P4_2/nmc ZrO2(100)/Pm-3m TiRe(100) by ML-r²SCAN+rVV10 (remark: this method failed a lab check) -> work of interfacial separation 2.88 J/m2
In0.875Ga0.125As0.8125P0.1875/In0.5Al0.375Ga0.125As on In0.25Ga0.75As(001) by ML-HSE06 with spin–orbit coupling (remark: this method failed a lab check) -> conduction band offset ΔE_c (positive if lower in the first layer) 0.46 eV
ScHfGe4 [Amm2] by ML-r2SCAN meta-GGA -> Drude plasma energy ħΩ_p 4.35 eV
Sc3B3N [R-3m, no. 166] by ML-r2SCAN meta-GGA -> estimated energy band gap 0.00 eV
TcY2Ba3O9(01-12) surface [P-3m1, no. 164] by ML-r2SCAN meta-GGA -> surface energy per unit area 0.91 J/m2
Sc9In3N2 [P-3m1] by ML-r2SCAN meta-GGA -> bulk modulus K 90 GPa
C5H4O4 [Cmcm], interstitial Ag by an ML model of the study of a defect (r²SCAN, against HSE06's band edges, with one trapped carrier's self-interaction removed) (remark: further charges may be stable) -> defect formation energy (DFE) with E_F at the center of the band gap, under defect-favoring growth conditions 1.49 eV
amorphous W46B25Bi29 by ML-r2SCAN meta-GGA (remark: a learned potential made the glass; the modulus is about 15% above a fully relaxed glass's) -> Young's modulus of elasticity 82 GPa
Ca12SiC23 [Pm, no. 6] by ML-r2SCAN meta-GGA -> estimated energy band gap 0.94 eV
Na(110)/TiB(210) by ML-r²SCAN+rVV10 (remark: this method failed a lab check) -> work of separation (WoS) 1.23 J/m2
β-Al1.5Ga0.5O3/β-Ga2O3 heterojunction, strained to β-Al1.5In0.25Ga0.25O3 (001) by an ML model of a dielectric-dependent hybrid with spin–orbit coupling (remark: this method failed a lab check) -> valence band offset ΔE_v (positive if lower in the second layer) -0.28 eV
VH2/Ge(111) stack by ML-r2SCAN meta-GGA -> interface energy E_int 1.08 J/m2
largely disordered BaW/amorphous ZrO2 gate stack by ML-r2SCAN meta-GGA (remark: a learned potential made the glass; this method failed a lab check) -> eWF 3.47 eV
monolayer MoS2 on Tl(0001) by ML-r²SCAN+rVV10 with HSE06 band edges (remark: this method failed a lab check) -> electron barrier height 0.22 eV
NiPt5Cu6 [Immm] by ML-r2SCAN meta-GGA -> Drude plasma energy ħΩ_p 4.96 eV
Hf2TaAlS8 [P6/mmm] by ML-r2SCAN meta-GGA -> estimated energy band gap 0.39 eV